Approximate values from a learned model for known or invented materials:

Within ML-r²SCAN, a neutral S vacancy in monoclinic Bi4CrS7 (No. 8) (S-rich) is found to have a ΔEf of 1.5 eV.

Within ML-r²SCAN, a neutral Ga vacancy in tetragonal La2Ga5Ge2 (No. 123) (Ga-rich) is found to have a ΔEf of 0.2 eV.

A neutral Hf vacancy in monoclinic Na3HfAu3Se (No. 10) (Hf-rich) was studied in ML-r2SCAN+rVV10, where its ΔEf equals 2.9 eV.

A neutral S vacancy in CrNb4S8 (P63/mmc) (S-rich) was studied in ML-r²SCAN, where its ΔEf equals 3.5 eV.

A neutral C vacancy in hexagonal AuCAs (No. 186) (C-rich) was studied in ML-r²SCAN, where its ΔEf equals 2.4 eV.

A neutral Cu vacancy in cubic Ni20CuB14 (No. 225) (Cu-rich) was studied in ML-r²SCAN, where its ΔEf equals 0.8 eV.

A neutral Cu vacancy in orthorhombic Cu2SrGeS4 (No. 31) (Cu-rich) was studied in ML-r²SCAN, where its ΔEf equals 0.4 eV.

A neutral O vacancy in triclinic C16H12Ag2O8 (No. 2) (O-rich) was studied in ML-r2SCAN+rVV10, where its ΔEf equals 2.9 eV.